Neural-network predictions for real and hypothetical materials:

formula, symmetry, method, result
HfO4Sr2, Fddd, ML-r2SCAN, electronic dielectric constant 3.24
Gd3InNa3O12Tb3, P-1, ML-r2SCAN, electronic dielectric constant 3.70
GaH8N4Rb, P4/n, ML-HSE06, electronic dielectric constant 2.66
ordered K0.4Li0.6Sr2IO6, C2/m, ML-r2SCANh, electronic dielectric constant 3.18
As3Ge2Mg2N, C2, ML-r2SCAN, optical dielectric constant calculated with r2SCAN 9.5
Br2CsNbO2, Amm2, ML-r2SCAN, electronic dielectric constant 3.67
Ge2S3Te3Tl3U, C2/m, ML-r2SCAN and r2SCAN+rVV10, electronic dielectric constant 12.7
GeMgO6Tm2, Pca2_1, ML-HSE06, electronic dielectric constant 3.50
Ti2Ge9Se8S6, R3c, "ML-HSE06, on the structure from r2SCAN+rVV10", ε_∞ (HSE06) 13.0
CeCs2O3, Cmc2_1, ML-HSE06, electronic dielectric constant 3.34
Al3BiRb2Sb4, R3m, ML-r2SCAN, optical dielectric constant calculated with r2SCAN 9.7
Cs2FeNa3O4, P-42m, ML-HSE06, electronic dielectric constant 3.16
Be2H6Ru, C2/m, ML-r2SCAN, electronic dielectric constant 4.47
B2Na3O12Ta3, P-62m, ML-r2SCAN, optical dielectric constant calculated with r2SCAN 3.94
O6ScSnV, P1, ML-HSE06, electronic dielectric constant 4.87
CoI6Rb3, C2/m, ML-r2SCAN+U and HSE06, electronic dielectric constant 3.71
cobalt metavanadate, Cmce, ML-r2SCAN, optical dielectric constant calculated with r2SCAN 4.98
Pb7BaTi8O24, Pm-3m, ML-r2SCAN, optical dielectric constant calculated with r2SCAN 7.29
As4GeMg2, Pnma, ML-r2SCAN, optical dielectric constant calculated with r2SCAN 11.5
ordered Rb2Zn0.5Cd0.5P2S6, P2/c, ML-HSE06, electronic dielectric constant 4.00
AgAu2S5Se3SrY, P4_2mc, ML-HSE06, electronic dielectric constant 7.23
AuBa2InO4, P-1, ML-r2SCAN+U and HSE06, electronic dielectric constant 4.22
AuInO4Zn2, P-6m2, ML-r2SCANh, electronic dielectric constant 4.89
C6H6MgCl2N2O, Pc, ML-r2SCAN and r2SCAN+rVV10, electronic dielectric constant 2.71